Learned estimates of DFT results for real and hypothetical materials.

When Ni at the Mg position in magnesium molybdate in C2/m, #12 is calculated with ML-r2SCAN with HSE06 band edges (remark: further charges may be stable), the (0/−) level's depth below the conduction band minimum is 0.5 eV.

We ran ML-r2SCAN+rVV10 with HSE06 band edges on Ta at the Mg position in BaMgBiF in P4/nmm, #129 (remark: further charges may be stable) and found that its (0/−) level's depth below the conduction band minimum is 0.0 eV.

When Al at the Hf position in Ra2HfO4 in Pna21, #33 is calculated with ML-r2SCAN with HSE06 band edges (remark: further charges may be stable), the (0/−) level's depth below the conduction band minimum is 3.7 eV.

We ran ML-HSE on a Li vacancy defect in AgLiGa2Se4 in I-4, #82 (remark: further charges may be stable) and found that its (0/−) level's depth below the conduction band minimum is 2.1 eV.

When a F-on-Au antisite in CaAu(BF4)F6 in P3, #143 is calculated with ML-HSE (remark: further charges may be stable), the (0/−) level's depth below the conduction band minimum is 1.8 eV.

When an Ac-on-Ga antisite in Ac4Ga2O9 in P21/c, #14 is calculated with ML-r2SCAN with HSE06 band edges (remark: further charges may be stable), the (0/−) level's depth below the conduction band minimum is 0.5 eV.

We ran ML-DD-RSH-CAM on Li at the Hg position in HgCd2Te3 in Cmc21, #36 (remark: further charges may be stable) and found that its (0/−) level's depth below the conduction band minimum is 1.1 eV.

When Sb at the Ge position in ordered Ge0.4375Si0.5625 in Pm, #6 is calculated with ML-DD-RSH-CAM (remark: further charges may be stable), the (0/−) level's depth below the conduction band minimum is 0.0 eV.

We ran ML-HSE on Mn at the Ga position in Ga4HfO8 in C2/m, #12 (remark: further charges may be stable) and found that its (0/−) level's depth below the conduction band minimum is 1.9 eV.

We ran ML-r2SCAN+rVV10 with HSE06 band edges on a Pb-on-S antisite in lead sulphide in Fm-3m, #225 (remark: further charges may be stable) and found that its (0/−) level's depth below the conduction band minimum is 0.4 eV.

We ran ML-r2SCAN with HSE06 band edges on an As vacancy defect in KBe3Sn2As2P3 in P21, #4 (remark: further charges may be stable) and found that its (0/−) level's depth below the conduction band minimum is 0.7 eV.

When a Se vacancy defect in Cs2PbSe3 in P-3, #147 is calculated with ML-DD-RSH-CAM (remark: further charges may be stable), the (0/−) level's depth below the conduction band minimum is 0.4 eV.